Estimates, from a fitted model

Columns: ML-estimated elastic constant C44 [GPa]; ML-estimated enthalpy of formation [eV/atom]; ML-estimated bulk modulus [GPa]; ML-estimated Debye θ [K]; ML-estimated volume per atom [Å³/atom]
Cu0.99Ag0.01, 76 0.00 139 340 11.82
KCaF3, 20.5 -3.74 50 420 16.75
BaBi<sub>2</sub>Cl<sub>11</sub>Cs<sub>3</sub>, 8.2 -1.82 15.3 140 33.7
NdN<sub>0.99</sub>O<sub>0.01</sub>, 88 -1.68 151 410 16.63
Ta<sub>0.4</sub>W<sub>0.6</sub> [No. 229], 108 -0.11 263 320 16.61
AgPt<sub>5</sub> [No. 191], 72 0.02 241 250 15.31
Ta<sub>7</sub>Ge, 90 -0.16 208 270 17.70
CeFeAl, 29.2 -0.35 73 260 19.39
V<sub>2</sub>Au [No. 227], 79 -0.06 190 310 14.78
LiClO<sub>3</sub>, 13.4 -0.78 27.4 350 12.67
Cs<sub>2</sub>SBr<sub>6</sub>, 8.5 -1.01 13.5 120 33.8
CuFePd, 79 -0.09 154 320 13.07
NdNiPb<sub>5</sub>, 19.0 -0.30 56 150 26.3
MnTc<sub>2</sub>Br<sub>10</sub>, 7.6 -0.74 14.3 140 29.8
LuIrRu, 73 -0.57 207 260 17.11
Yb<sub>4</sub>As<sub>2</sub>SO<sub>10</sub>, 44.5 -2.78 115 360 13.52
ZrC<sub>0.9118</sub>N<sub>0.0282</sub>, 163 -1.08 224 710 13.19
Ag0.99Au0.01, 47.3 0.00 104 220 17.05
Mn<sub>2.2356</sub>Mg<sub>0.1944</sub>Fe<sub>0.47</sub>Ca<sub>0.12</sub>Al<sub>1.98</sub>Si<sub>3</sub>O<sub>12</sub>, 96 -2.95 178 730 9.85
Cd<sub>2</sub>Sn, 16.2 -0.01 45.9 180 25.5
Li<sub>0.87</sub>Sn<sub>1.13</sub>, 24.9 -0.29 36.3 240 22.5
CaMoF<sub>6</sub>, 11.5 -3.20 18.2 270 17.73
ScCu4Al8, 61 -0.30 114 490 14.98
CePt<sub>5</sub>Rh, 82 -0.60 200 270 17.17
YNiO<sub>3</sub>Ge, 49.0 -2.30 115 430 13.20
Tl<sub>3</sub>MnF<sub>5</sub> [No. 140], 13.6 -2.13 34.8 170 18.78
tetragonal TbNi2B2N [I4/mmm], 77 -0.78 196 460 10.78
CoTe, 44.4 -0.20 81 270 17.90
BiN [P63mc], 36.0 0.39 67 230 18.46
Nd2Si4O11, 44.2 -3.41 96 480 13.02
TiGe, 75 -0.68 135 470 16.14
SeF6, 2.46 -1.62 6.9 150 14.77